Estimates for ideal, clean interfaces

Calculations on Pnnm CaBr2(010) on I4/m Ba2CaWO6(110) with ML-estimated r²SCAN+rVV10 yield an ideal work of separation (W_sep) of 0.5 J m-2.

With ML-estimated r²SCAN+rVV10, we obtain for a Cmcm ZrSi(001)/I4̄2d CuPN₂(110) junction (remark: this method failed a lab check: work of separation) an ideal work of separation (W_sep) of 2.47 J m-2.

Calculations on a Pnma ZrPtGe(101)/P6₃/mmc Hf₂S(101̄0) junction with ML-estimated r²SCAN+rVV10 yield an ideal work of separation (W_sep) of 2.75 J m-2.

Calculations on Li(110) on LiTaO3(11−20) (lithium niobate structure) with ML-estimated r²SCAN+rVV10 (remark: this method failed a lab check: a work of adhesion's change between two substrates) yield a separation work of 1.6 J m-2.

With ML-estimated r²SCAN+rVV10, we obtain for a Fdd2 Y₃Ge₅(001)/P6₃/mmc Mo₂GaC(0001) junction an ideal work of separation (W_sep) of 3.64 J m-2.

Calculations on a R3̄m Ba₂NF(011̄2)/P3̄m1 Hf₂N₂S(0001) junction with ML-estimated r²SCAN+rVV10 yield an ideal work of separation (W_sep) of 0.54 J m-2.

With ML-estimated r²SCAN+rVV10, we obtain for a P2₁/c MoO₂(101̄)/P6₃/mmc K₃As(0001) junction (remark: this method failed a lab check: work of separation) an ideal work of separation (W_sep) of 1.04 J m-2.

With ML-estimated r²SCAN+rVV10, we obtain for a P6₃/mmc Dy(101̄0)/I4̄2m Zr₃GeO₈(001) junction (remark: this method failed a lab check: work of separation) an ideal work of separation (W_sep) of 3.16 J m-2.

With ML-estimated r²SCAN+rVV10, we obtain for a P3̄m1 MgO₂H₂(0001)/P2₁/c La₂Si₂O₇(011) junction an ideal work of separation (W_sep) of 0.81 J m-2.

With ML-estimated r²SCAN+rVV10, we obtain for a Cmcm NiB(010)/Cmcm ScSi(010) junction an ideal work of separation (W_sep) of 2.52 J m-2.

Calculations on Pm-3m LaZn(110) on P63/mmc V2AlC(0001) with ML-estimated r²SCAN+rVV10 yield an ideal work of separation (W_sep) of 3.13 J m-2.

Calculations on a P3̄m1 Pd₃P₂S₈(0001)/P4₂/mmc PtS(100) junction with ML-estimated r²SCAN+rVV10 yield an ideal work of separation (W_sep) of 0.82 J m-2.